According to ML-r2SCAN meta-GGA, intermetallic Au2Zn4Ga (C2/m, no. 12) has a bare plasma frequency ω_pl of 6.80 eV.
According to ML-r2SCAN meta-GGA, ZrSnGe (zirconium tin germanide) (P4/nmm, no. 129) (remark: without LO-TO splitting) has a highest Γ-point phonon frequency of 223 cm^-1.
At the ML-r²SCAN+rVV10 level, RuAl(110) on IrO2(100) (rutile structure) (remark: this method failed a lab check) shows an ideal work of separation of 3.53 J/m2.
According to ML-r²SCAN+rVV10, C2H10Cl2S2 (P41) has a hole effective mass of 5.4 m₀.
According to ML-r²SCAN+rVV10, Pnma GaO2H(100) on Fm-3m Pt(100), fit 3 (remark: this method failed a lab check) has an ideal work of separation of 1.01 J/m2.
At the ML-r²SCAN+rVV10 level, ordered ScBr1.5Cl1.5 (Fd-3m, no. 227) shows a hole effective mass of 1.52 m₀.
According to ML-r2SCAN meta-GGA, KNaCdH4 (potassium sodium cadmium hydride) (P63, no. 173) has a hole effective mass of 2.67 m₀.
At the ML model of a dielectric-dependent hybrid with spin–orbit coupling level, the PbTiO3/LaAl0.75Y0.25O3 heterojunction on PbGeO3(001) (remark: this method failed a lab check) shows a ΔE_v (first layer relative to the second layer) of 1.18 eV.
At the ML-r²SCAN+rVV10 level, amorphous Ta52Ti37Hf11 oxide (remark: a learned potential made the glass) shows an E-modulus of 104 GPa.
According to ML-r2SCAN meta-GGA, amorphous silicon lanthanum aluminum oxide (La/(Si+La+Al) = 0.41, Al/(Si+La+Al) = 0.12) (remark: a learned potential made the glass) has a formation energy per atom of -3.32 eV atom⁻¹.
According to ML-r2SCAN meta-GGA, Al2 Ba1 S6 Si1 (P1, no. 1) (at 300 K) has a k_L (no isotope scattering) of 1.26 W/(m K).
At the ML-r²SCAN+rVV10 level, Be(0001) on GeO2(0001) (quartz structure) (remark: this method failed a lab check) shows an ideal work of separation of 0.33 J/m2.
According to ML-r²SCAN+rVV10, a film of Cr(110) on SrHfO3(001) (remark: this method failed a lab check) has an ideal work of separation of 2.05 J/m2.
At the ML-r2SCAN meta-GGA level, La16N21 (C2/m) shows an incompressibility of 101 GPa.
At the ML-r²SCAN+rVV10 level, the Au(110)/single-layer Bi2Se3 contact shows an unrelaxed separation energy per unit area of 0.82 J/m2.
At the ML-r²SCAN+U, with HSE06's ε∞ level, MgCoO2 (magnesium cobalt oxide) (P4/mmm, no. 123) shows a static dielectric constant of 11.2.
At the ML-r²SCAN+rVV10 with HSE06 band edges level, a film of Cu(111) on InTaO4(−111) shows an n-type SBH of 2.09 eV.
According to ML-r²SCAN+rVV10, amorphous indium zinc silicon oxide (Zn/(In+Zn+Si) = 0.33, Si/(In+Zn+Si) = 0.15) (remark: a learned potential made the glass) has a density of 5.85 g/cc.
At the ML-r2SCAN meta-GGA level, As2 Ge2 O7 (P-1, no. 2) shows a rigidity modulus of 14.0 GPa.
At the ML-r²SCAN+D3 level, amorphous Ga38S56Se6 (remark: a learned potential made the glass) shows a formation energy per atom of -0.68 eV atom⁻¹.
At the ML-r²SCAN+U level, Ce2TiZnO6 (cerium titanium zinc oxide) (C2/m, no. 12) shows an incompressibility of 162 GPa.
According to ML-r²SCAN+rVV10, a (011) slab of Tl2Te3 (thallium telluride) (Cmc21, no. 36) has a surface energy per unit area of 0.29 J/m2.
According to ML-r2SCAN meta-GGA, CsNpSb2O8 (C2/m) has a hole effective mass of 10.1 m₀.
At the ML-HSE06 hybrid DFT level, Na3Sb (P63/mmc) shows an ε_∞ of 6.97.